Estimates, from a fitted model

Columns: ML-estimated nanoindentation hardness [gigapascals]; ML-estimated volume modulus [GPa]; ML-estimated melting point [K]; ML-estimated Debye temperature [kelvin]; ML-estimated highest phonon frequency [cm-1]
Sc3GaN is 13.8, 122, 2100, 540, 509
CuAlGeS4 is 4.36, 55, 1200, 340, 449
Zr0.85Ho0.15O1.926 is 13.8, 180, 2400, 540, 784
Al2B is 6.0, 114, 1200, 630, 643
ScGaO3 is 11.9, 197, 2200, 610, 702
Ca2Si2Ga2O9 is 10.1, 132, 1800, 610, 992
Tb2.3Cr0.7 is 1.44, 46.5, 1300, 180, 172
NiAsW is 7.5, 204, 1600, 330, 302
Mg1.98Li0.02Ge0.7Sn0.3 is 4.36, 49.8, 1200, 430, 264
PNb3 is 11.0, 209, 2200, 380, 405
BIrNi is 11.3, 267, 1500, 350, 651
Yb3Si2 (P4/mbm, No. 127) is 3.90, 62, 1600, 230, 299
Li4TiSi2 is 3.85, 43.9, 1100, 480, 470
Pb1.9Bi0.1Se is 0.85, 40.3, 820, 140, 137
Fe5SiP2 is 9.2, 174, 1500, 480, 490
Ta4IrC3 is 11.9, 310, 3000, 420, 672
Y0.95N0.05H1.9 is 4.05, 82, 1500, 500, 1207
NbAg5O5 is 2.28, 77, 1100, 200, 691
Nb6.28Co6.72 is 12.2, 224, 1700, 390, 299
NbAsWC3 (Fm-3m) is 19.5, 262, 2300, 540, 785
Bi1.01Sb0.99Pt is 5.6, 135, 1300, 240, 176
CsLiBr2 is 0.280, 16.3, 780, 160, 221
PtAu5 is 1.44, 188, 1300, 180, 154
MgSe2 is 3.16, 58, 1200, 300, 291
CrGe2 is 4.87, 118, 1200, 470, 268
CoTaPrVZr (Im-3m) is 4.95, 101, 1400, 220, 289
LaNiPb4 is 1.98, 60, 980, 160, 158
Hf0.9Si0.1O2 is 12.8, 223, 2400, 460, 866
Rh2Se is 3.28, 175, 1400, 290, 281
Ni0.8Co0.2Te1.88 is 2.52, 55, 1100, 220, 235
FeMnO3 is 9.1, 176, 1700, 530, 646
KSnSbSe4 is 0.80, 17.8, 810, 150, 248